Surrogate-model predictions

crystal; functional; interface separation energy [J/m^2]
NbGa3 (101)/Pt (111); ML-predicted r2SCAN+rVV10; 4.22